As for Mn$_{4}$Sr$_{3}$Cu$_{4}$, its ML-estimated lattice thermal conductivity is 2.89 W/(m K).
<!-- P4/nmm YSc$_{0.9}$Au$_{0.1}$Sb ML-estimated lattice thermal conductivity: 2.7 W/(m K) -->